Formula & Theory & Remark & Result \\
\hline
orthorhombic OsP2(101)/sodalite-type Ca4Al6O13(100) interface & ML-r²SCAN+rVV10 with HSE06 band edges & - & ΔE_v (OsP2 relative to Ca4Al6O13) 2.71 eV \\
cubic Mg2Ge(110)/tetragonal BiOCl(001) interface & ML-r²SCAN+rVV10 with HSE06 band edges & - & ΔE_v (Mg2Ge relative to BiOCl) 3.78 eV \\
tetragonal AgGaS2(101)/distorted antiperovskite Ca3AsN(110) interface, fit 3 & ML-r²SCAN+rVV10 with HSE06 band edges & - & ΔE_v (AgGaS2 relative to Ca3AsN) -1.65 eV \\
hexagonal MoSe2(0001)/tetragonal CdZnTe2(112) [zincblende (110)] interface & ML-r²SCAN+rVV10 with HSE06 band edges & - & ΔE_v (MoSe2 relative to CdZnTe2) -0.05 eV \\
rhombohedral RbPrSe2(0001)/hexagonal YSF(0001) interface & ML-r²SCAN+rVV10 with HSE06 band edges & 4f levels left out & ΔE_v (RbPrSe2 relative to YSF) 2.94 eV \\
P-3m1 MgCl2(0001) on Pa-3 FeS2(100) & ML-r²SCAN+rVV10 with HSE06 band edges & - & ΔE_v (MgCl2 relative to FeS2) -2.92 eV \\
tetragonal AlInP2(112) [zincblende (110)]/tetragonal HgCdTe2(100) [zincblende (110)] interface & ML-r²SCAN+rVV10 with HSE06 band edges & - & ΔE_v (AlInP2 relative to HgCdTe2) -0.42 eV \\
Pnma CaSnO3(010) on F-43m InSb(110) & ML-r²SCAN+rVV10 with HSE06 band edges & - & ΔE_v (CaSnO3 relative to InSb) -3.12 eV \\